Q: What does ML-r2SCAN+rVV10 give for amorphous 57HfO2–27SiO2–9BaO–7TiO2 (mol%) (remark: a learned potential made the glass)?
A: The Young's modulus is 101 GPa.

Q: What does ML-r2SCAN+rVV10 give for amorphous 78.8GeO2–21.2Nb2O5 (mol%) (remark: a learned potential made the glass)?
A: The Young's modulus is 50.7 GPa.